Estimated by a model fitted to DFT

With ML-HSE06, we obtain for hafnium substituting for silicon paired with a Cr_i interstitial in 4H-SiC (space group P63mc) a binding energy (positive if they attract) (Hf_Si(0) + Cr_i(+1) → Hf_Si–Cr_i(+1)) of 0.49 eV.
Calculations on Ba on Hf's site next to Sr on Hf's site in monoclinic HfO2 (space group P21/c) with estimated HSE06 yield a binding energy (positive if they attract) (Ba_Hf(-2) + Sr_Hf(-2) → Ba_Hf–Sr_Hf(-4)) of -0.38 eV.
Calculations on a nearest-neighbor pair of a Cl atom at an interstitial site and a Ca_i interstitial in CaF2 (space group Fm-3m) with ML-estimated HSE06 yield a binding energy with the Fermi level at mid-gap of 1.43 eV.
With estimated HSE06, we obtain for a nearest-neighbor pair of Zr substituting for Sr and C at a Sr site in tetragonal SrTiO3 (space group I4/mcm) a pair binding energy at total charge -1 of 0.63 eV.
Calculations on the C_Al-F_As complex in zinc-blende AlAs with ML-predicted HSE06 yield an energy lowering upon pairing, C_Al(+1) + F_As(0) → C_Al–F_As(+1) of 1.33 eV.
With ML-estimated r2SCAN, we obtain for the 0 state of interstitial Be atoms in BN (space group F-43m) (zinc-blende) a hopping barrier for long-range diffusion of 1.73 eV.
Calculations on the Y-on-Ti substitution in the first coordination shell of the Ta-on-Ti substitution in anatase TiO2 with surrogate HSE06 yield a binding energy with pair and constituents neutral of 2.74 eV.
With ML-HSE06, we obtain for a complex of Be at a Ge site and P replacing a Ge atom in zinc-blende SiGe (an ordered alloy) a complex binding energy, Be_Ge(-2) + P_Ge(+1) → Be_Ge–P_Ge(-1) of 0.59 eV.